Estimated by a model fitted to DFT

compound; symmetry; case; functional; result
monoclinic ZrO2; P21/c; Ag occupying one Zr site adjacent to Fe on the Zr sublattice; estimated HSE06; binding energy of the pair in charge state 0 0.66 eV
Ge-I; -; Zn_Ge substitution beside a Si atom occupying a Ge site; estimated HSE06; equilibrium binding energy at the conduction band's bottom -0.05 eV